ML estimates for known or invented materials (not calculations).

[ML-r2SCAN meta-GGA] amorphous 81SiO2-19MgO (mol%) (remark: a learned potential made the glass): estimated gap with tail states = 4.57 eV